Estimates for ideal, clean interfaces

crystal & functional & work of separation [J/m²] \\
\hline
Fd-3m LuIr2(111) on Fm-3m TaC(100) & ML-r2SCAN+rVV10 & 3.27 \\
Cmcm VB(010) on Pbam Ru5Si3(010) & ML-r2SCAN+rVV10 & 5 \\